Machine-learning estimates, not calculations

ML-r2SCAN+rVV10 predicts that Pnma NiSi(111) on Pm-3m FeRh(100) has a work of separation (WoS) of 4.28 J/m².
ML-r2SCAN+rVV10 gives the Pd<sub>7</sub>Se<sub>4</sub>(110)/CrB(111) interface a work of separation (WoS) of 2.51 J/m².
ML-r2SCAN+rVV10 gives the ZrH<sub>2</sub>(101)/Au(111) interface a work of separation (WoS) of 2.27 J/m².
ML-r2SCAN+rVV10 gives the Pt<sub>2</sub>Si(100)/ZnCN<sub>2</sub>(110) interface (remark: this method failed a lab check: work of separation) a work of separation (WoS) of 0.72 J/m².